Surrogate-model predictions

Q: What does estimated r²SCAN+rVV10 give for TaAs(103) grown on Dy$_2$O$_3$(110) (remark: this method failed a lab check: work of separation)?
A: The work of separation W$_{sep}$ is 1.13 J m⁻².

Task: estimate the estimated r²SCAN+rVV10 result for NbAs(103) grown on NiSb(0001).
Answer: work of separation W$_{sep}$ 2.81 J m⁻²

Task: estimate the estimated r²SCAN+rVV10 result for KNbO$_3$(100) grown on InP(100).
Answer: work of separation W$_{sep}$ 0.71 J m⁻²

Q: What does estimated r²SCAN+rVV10 give for CaTi$_2$O$_4$(021) grown on In(110)?
A: The work of separation W$_{sep}$ is 2.07 J m⁻².

Task: estimate the estimated r²SCAN+rVV10 result for P3121 Se(10-10) on P63mc CuI(10-10).
Answer: work of separation W$_{sep}$ 0.26 J m⁻²

Task: estimate the estimated r²SCAN+rVV10 result for Pmc21 AlGaN2(100) [wurtzite (11-20)] on R-3c Fe2O3(01-12).
Answer: work of separation W$_{sep}$ 3.49 J m⁻²

Q: What does estimated r²SCAN+rVV10 give for Pm-3m SrMg(110) on Pnma Sb2Se3(100) (remark: this method failed a lab check: work of separation)?
A: The work of separation W$_{sep}$ is 1.69 J m⁻².

Task: estimate the estimated r²SCAN+rVV10 result for Y$_2$C(10-14) grown on CaGeN$_2$(110) (remark: this method failed a lab check: work of separation).
Answer: work of separation W$_{sep}$ 2.6 J m⁻²

Q: What does estimated r²SCAN+rVV10 give for Nb$_3$S$_4$(10-10) grown on RuB$_2$(110)?
A: The work of separation W$_{sep}$ is 2.17 J m⁻².

Task: estimate the estimated r²SCAN+rVV10 result for Fd-3m TiW(111) [bcc (111)] on P63/mmc Dy(10-10).
Answer: work of separation W$_{sep}$ 3.55 J m⁻²

Q: What does estimated r²SCAN+rVV10 give for the Mg(0001)/N-terminated ε-TaN-structured TaN(11−21) interface (remark: this method has passed no lab check, and failed one on pairs that react)?
A: The work of separation W$_{sep}$ is 2.22 J m⁻².

Task: estimate the estimated r²SCAN+rVV10 result for Pt$_2$Si$_3$(10-10) grown on Ni$_3$Sn$_4$(001).
Answer: work of separation W$_{sep}$ 1.97 J m⁻²